Estimates, from a fitted model

Each compound, then its ML-estimated in-plane lattice constant [Å]
MgNi3C0.82B0.18 (space group Pm-3m) | 4.538
Hf5O2.73Sn0.27 (space group P6_3/mcm) | 6.72
Sb7S3 (space group R-3m) | 4.129
H0.3Li1.7SnCu3F12 (space group R-3) | 6.63
La0.75Sr0.2Fe0.8Cr0.25O3 (space group R-3c) | 5.759
BaRh2Si2 (space group I4/mmm) | 4.168
Sr3Bi0.64Pb0.36N (space group Pm-3m) | 5.555
GePSe (space group P4/nmm) | 5.540
LuAsPt (space group P63/mmc) | 4.483
SnCuPO (space group P4/nmm) | 4.028
Sr2CePtO6 (space group Fm-3m) | 7.39
ClO (space group Fm-3m) | 6.46
Gd3Al3CoAs2 (space group P-62m) | 7.21
GdFeSiF (space group P4/nmm) | 3.968
IrHfBi (space group I4/mmm) | 6.234
V8Cr (space group I4/mmm) | 5.127
Tl2SrF4 (space group R-3) | 7.57
Tb4Co7P6 (space group Im-3m) | 7.40
Sc4PGe (space group F-43m) | 8.60
Pr(SnB)2 (space group I4/mmm) | 4.106
Ce0.7Sm0.3O1.75 (space group Ia-3) | 8.81
NdK3(CO2)3 (space group R3m) | 9.19
YbAs4Pt6 (space group P-6m2) | 7.56
Mg0.9Cd0.1Cl2 (space group P-3m1) | 3.906
Mn2GaAu (space group F-43m) | 5.800
Sr2LiReO6 (space group Fm-3m) | 6.43
MgInNi4 (space group F-43m) | 6.81
KNiBr3 (space group P6_3cm) | 7.37
DyAl2Ni5 (space group I4/mmm) | 4.361
Ba2As3NO12 (space group P63/m) | 7.77
Li3Ca3AlP4 (space group P6_3mc) | 7.90
YCd2Au4 (space group I4/mmm) | 7.77